Surrogate-model predictions

{"compound": "Pnma NiSi(011) on P63/mmc Zr(0001)", "method": "ML-estimated r2SCAN+rVV10", "work of separation per unit area [J/m^2]": 4.2}
{"compound": "monoclinic Cu6Sn5(100) grown on tetragonal InGaP2(100) [zincblende (110)]", "method": "ML-estimated r2SCAN+rVV10", "remark": "this method failed a lab check: work of separation", "work of separation per unit area [J/m^2]": 1.2}
{"compound": "hexagonal aluminum nitride (10-10) grown on hexagonal tungsten diselenide (0001)", "method": "ML-estimated r2SCAN+rVV10", "work of separation per unit area [J/m^2]": 0.5}
{"compound": "AlB2-type ThNi2(10-10) grown on trigonal tantalum hemicarbide (0001)", "method": "ML-estimated r2SCAN+rVV10", "work of separation per unit area [J/m^2]": 5.3}
{"compound": "C2/m Ni3Sn4(001) on I4/mcm Ta2Ni(101)", "method": "ML-estimated r2SCAN+rVV10", "work of separation per unit area [J/m^2]": 3.6}
{"compound": "tetragonal Mn2Au(001) grown on hexagonal zinc(0001)", "method": "ML-estimated r2SCAN+rVV10", "work of separation per unit area [J/m^2]": 2.5}
{"compound": "cubic BaMoO3(111) grown on cubic potassium oxide (111)", "method": "ML-estimated r2SCAN+rVV10", "remark": "this method failed a lab check: work of separation", "work of separation per unit area [J/m^2]": 0.7}
{"compound": "full-Heusler Co2FeAl(100) grown on body-centered cubic niobium(110)", "method": "ML-estimated r2SCAN+rVV10", "work of separation per unit area [J/m^2]": 5.2}
{"compound": "L12 ScRh3(111) grown on face-centered cubic platinum(111)", "method": "ML-estimated r2SCAN+rVV10", "work of separation per unit area [J/m^2]": 4.9}
{"compound": "Ag(001) on Li2O(111) (antifluorite structure)", "method": "ML-estimated r2SCAN+rVV10", "remark": "this method failed a lab check: a work of adhesion's change between two substrates", "interface separation energy [J/m^2]": 0.7}
{"compound": "CuAu-I-type platinum manganese (110) grown on hexagonal tantalum diboride (10-11)", "method": "ML-estimated r2SCAN+rVV10", "work of separation per unit area [J/m^2]": 3.3}
{"compound": "hexagonal close-packed lutetium(10-10) grown on tetragonal titanium trialuminide (001)", "method": "ML-estimated r2SCAN+rVV10", "work of separation per unit area [J/m^2]": 3.1}
{"compound": "fcc copper(100) grown on cubic trivanadium silicide (100)", "method": "ML-estimated r2SCAN+rVV10", "work of separation per unit area [J/m^2]": 3.6}
{"compound": "Cu(001) on Zr-ended CaZrO3(010) (orthorhombic perovskite structure)", "method": "ML-estimated r2SCAN+rVV10", "remark": "this method failed a lab check: a work of adhesion's change between two substrates", "interface separation energy [J/m^2]": 1.3}
{"compound": "P-3m1 La2O2S(01-11) on R-3m RbTbS2(10-11)", "method": "ML-estimated r2SCAN+rVV10", "work of separation per unit area [J/m^2]": 0.8}
{"compound": "tetragonal silver hexafluorotantalate (001) grown on monoclinic scandium tantalate (010)", "method": "ML-estimated r2SCAN+rVV10", "work of separation per unit area [J/m^2]": 1}